Estimated by a model fitted to DFT

Within ML-estimated HSE06, B substituting for Al next to W in place of one Al atom in wurtzite AlN (remark: shallow levels aren't counted) is found to have a 0/-1 level relative to the VBM of 4.78 eV.
A nearest-neighbor pair of a Na_i interstitial and a chlorine interstitial in diamond cubic Si was studied in ML-estimated HSE06 (remark: shallow levels aren't counted), where its +1/0 charge-state transition energy above the VBM equals 0.86 eV.
Within estimated HSE06, a vacant O site beside Ti replacing an Y atom in bixbyite Y2O3 (remark: shallow levels aren't counted) is found to have a +3/+2 level relative to the VBM of 3.09 eV.
Within ML-HSE06, a C_Si substitution next to interstitial iron in quartz (SiO2) [P3221] (remark: shallow levels aren't counted) is found to have a -1/-2 thermodynamic level (from VBM) of 7.32 eV.
Within ML-estimated HSE06, Be at a Hf site beside an Al atom occupying a Zr site in HfZrO4 [Pc] (an ordered alloy) (remark: shallow levels aren't counted) is found to have a thermodynamic +1/0 level above the valence band of 0.85 eV.
Within ML-HSE06, sulfur replacing a carbon atom beside bromine at a silicon site in 4H-SiC [P63mc] (remark: shallow levels aren't counted) is found to have a position of the 0/-1 level above the VBM of 2.91 eV.
Within ML-estimated HSE06, the Be_W-Te_Se complex in 2H-WSe2 [P63/mmc] (remark: shallow levels aren't counted) is found to have a transition level above valence band (0/-1) of 0.46 eV.
Within ML-predicted HSE06, Mg on Al's site next to Nb on Al's site in zinc-blende AlAs (remark: shallow levels aren't counted) is found to have a position of the +1/0 level above the VBM of 0.93 eV.